ML-r2SCAN with HSE06's shift predicts that amorphous Zr57La18Ti15Al10 oxide (remark: a learned potential made the glass; this method failed a lab check) has a refractive index at a wavelength of 633 nm of 2.141.
ML-r2SCAN with HSE06's shift predicts that amorphous SiMgYOx (Si:Mg:Y = 64:19:17) (remark: a learned potential made the glass; this method failed a lab check) has a refractive index at a wavelength of 633 nm of 1.616.